Formula & Symmetry & Case & Theory & Remark & Result \\
\hline
film of In$_{3}$N on ZrO$_{2}$ & - & - & ML-DFT (r2SCAN) & a learned potential made the glass; this method failed a lab check & WF_eff 4.01 eV \\
amorphous 58SiO$_{2}$-42ZnO (mol%) & - & - & ML-DFT (r2SCAN) & a learned potential made the glass & static dielectric constant ε$_{0}$ 6.59 \\
titanium & P6$_{3}$/mmc & dilute Sn solute & ML-DFT (r2SCAN) & - & dissolution energy from the elemental solute -1.10 eV \\
KTa$_{x}$Nb$_{1-x}$O$_{3}$ (x = 0.25)/RbTaO$_{3}$ heterojunction, pseudomorphic on K$_{0.5}$Ag$_{0.5}$NbO$_{3}$(001) & - & - & an ML model of a dielectric-dependent hybrid+SOC & this method failed a lab check & ΔE$_{c}$ (RbTaO$_{3}$ relative to KTa$_{0.25}$Nb$_{0.75}$O$_{3}$) 0.64 eV \\
diamond-structured C (111) covered by AgMg (110) & - & - & ML-r²SCAN+rVV10 with HSE06 band edges & - & n-type Schottky barrier height 3.78 eV \\
tetragonal CuAlSe$_{2}$ (110) on monoclinic LuNbO$_{4}$ (110) & - & - & ML-r²SCAN+rVV10 with HSE06 band edges & - & ΔE$_{v}$ (CuAlSe$_{2}$ relative to LuNbO$_{4}$) 2.69 eV \\
amorphous Al67Ge33 oxide & - & - & ML-DFT (r2SCAN) & a learned potential made the glass & static dielectric constant ε$_{0}$ 8.8 \\
K dissolved in Rh at 550 K & - & - & ML-DFT (r2SCAN) & - & free energy change per solute atom on segregation from the bulk to grain boundaries -1.74 eV \\
Si$_{8}$W$_{4}$N$_{3}$ & C2/m & - & ML-DFT (PBEsol) & - & rigidity modulus 166 GPa \\
Ta$_{5}$Se$_{2}$ & I4/mmm & - & ML-r²SCAN+D4 & - & enthalpy of formation -0.43 eV/atom \\
La6Li2In & Immm & - & ML-DFT (r2SCAN) & - & estimated electronic band gap 0.00 eV \\
NaF (110) covered by Pt$_{3}$Sn (111) & - & - & ML-r²SCAN+rVV10 with HSE06 band edges & - & n-type Schottky barrier height 3.88 eV \\
amorphous Si68Al25Y7 oxynitride with 37% N & - & - & ML-DFT (r2SCAN) & a learned potential made the glass & estimated band gap including tail states 3.54 eV \\
Hf$_{5}$ZnP$_{3}$ & P6$_{3}$/mcm & (0001) surface plane & ML-r²SCAN+rVV10 & - & E$_{surf}$ 2.13 J m⁻² \\
MgZnSe$_{2}$ & Pmc2$_{1}$ & - & ML-r²SCAN+rVV10 & - & effective mass (holes) 1.09 mₑ \\
KBe$_{16}$Sb$_{5}$O$_{28}$ & Cmm2 & K vacancy ($\mathrm{V_{K}}$) diffusion, ion charge: 2, path: the easiest & ML-HSE06 on a learned potential's paths & - & migration energy 2.17 eV \\
Mg2ZrS4 & P4122 & (210) surface, from the bulk band edges & ML-r²SCAN+rVV10 & - & valence band maximum below the vacuum level 6.43 eV \\
AlN (000$\bar{1}$) with a TiRe overlayer & - & - & ML-r²SCAN with HSE06 band edges & this method failed a lab check & n-type Schottky barrier height 2.40 eV \\
Ba$_{2}$Ga$_{4}$SnGe$_{3}$ & P$\bar{4}$m2 & (112) surface plane & ML-DFT (r2SCAN) & - & E$_{surf}$ 0.50 J m⁻² \\
In$_{5}$Pd$_{3}$O & I4/mcm & - & ML-DFT (r2SCAN) & - & enthalpy of formation -0.63 eV/atom \\
ordered Cs$_{0.4}$Rb$_{0.2}$Na$_{0.2}$Li$_{0.2}$H & P6$_{3}$, hexagonal & - & ML-DFT (r2SCAN) & - & conduction-band effective mass 0.71 mₑ \\
Ba$_{3}$PbO$_{4}$ & P$\bar{4}$m2 & - & ML-DFT (r2SCAN) & - & mean linear CTE at 300 K 12.9 ppm/°C \\
Bi$_{2}$Ti$_{3}$O$_{9}$ & P2$_{1}$ & (001) surface plane, from the bulk band edges & ML-hybrid DFT (HSE06) & - & valence band maximum below the vacuum level 6.37 eV \\
GaSb/In0.3125Al0.4375Ga0.25As on InP(001) & - & - & ML-HSE06+SOC & this method failed a lab check & ΔE$_{v}$ (GaSb relative to In$_{0.3125}$Al$_{0.4375}$Ga$_{0.25}$As) 1.03 eV \\